# ML estimates for materials that may not exist

With ML-r²SCAN with HSE06's shift, we obtain for (SiO2)0.67(ZnO)0.23(BaO)0.1 glass (remark: a learned potential made the glass; this method failed a lab check) an estimated Tauc gap of 5.1 eV.

Calculations on Ta3HfFr3CaO12 (No. 161) with ML-r²SCAN yield an estimated band gap of 3.4 eV.